Estimated by a model fitted to DFT

Calculations on RuSe2(100) [Pa-3] with a BaNbO3(100) [Pm-3m] overlayer with ML-predicted r2SCAN+rVV10 (remark: this method failed a lab check: work of separation) yield a work of separation (WoS) of 1.6 J/m2.
With ML-predicted r2SCAN+rVV10, we obtain for I4/mcm Nb5Ge3(110) on Fmmm Cs2P3(001) (remark: this method failed a lab check: work of separation) a work of separation (WoS) of 0.4 J/m2.